Machine-learning estimates, not calculations

Crystal & Case & Functional & Remark & Trap level Et − Ev (3+/2+) [eV] \\
\hline
monoclinic hafnium oxide & (Co_i + H_i) complex & estimated hybrid DFT (HSE06) & shallow levels aren't counted & 2.45 \\